Estimated by a model fitted to DFT

crystal & method & remark & result \\
\hline
TmAu(110) on AlB2(10-12) & ML-estimated r2SCAN+rVV10 & - & work of separation (WoS) 2.71 J/m^2 \\
YGe3(001) on LaOCl(001) & ML-estimated r2SCAN+rVV10 & this method failed a lab check: work of separation & work of separation (WoS) 0.39 J/m^2 \\
CuZn(110) coating on MgF2(101) & ML-estimated r2SCAN+rVV10 & this method failed a lab check: a work of adhesion's change between two substrates & interfacial cleavage energy 0.41 J/m^2 \\
TlInTe2(110) on CuInSe2(110) & ML-estimated r2SCAN+rVV10 & - & work of separation (WoS) 0.77 J/m^2 \\